ML-r2SCAN predicts that LaPd6Al5 (space group Fddd, no. 70) has an interband imaginary permittivity ε″ at 0.5 eV of 100.
ML-r2SCAN gives CaPt5Ga2 (space group Immm, no. 71) an interband imaginary permittivity ε″ at 0.5 eV of 32.8.